Estimated by a model fitted to DFT

Ir(100) [Fm-3m] on an AlInP2(112) [P-4m2] [zincblende (110)] substrate by estimated r2SCAN+rVV10 (remark: this method failed a lab check: work of separation) → work of separation per unit area 4.06 J/m2
Ta2Se(001) [P4/nmm] on a SrHg(110) [Pm-3m] substrate by estimated r2SCAN+rVV10 → work of separation per unit area 0.99 J/m2
CoGa(110) [Pm-3m] on a ThRh3(100) [Pm-3m] substrate by estimated r2SCAN+rVV10 → work of separation per unit area 4.07 J/m2
YPt3(111) [Pm-3m] on a BaNbO3(110) [Pm-3m] substrate by estimated r2SCAN+rVV10 → work of separation per unit area 1.78 J/m2